Estimates, from a fitted model

# ML-estimated average atomic volume [Å³]; ML-estimated formation enthalpy [eV/atom]; ML-estimated bulk modulus [GPa]
GaGdO4Pb, 14.78, -2.46, 90
LaSnPd3, 19.66, -0.85, 100
Ba3K4S6SbSe, 31.6, -1.64, 25
Fe4O12YZn3, 10.20, -1.94, 190
FH3O4Rb2Si, 13.70, -2.13, 32
BaH4Pb4O6, 15.97, -1.26, 27
Ba2Cr2O13P2Te2, 14.29, -2.38, 59
GeAs2H16C6Cl2, 11.81, -0.16, 9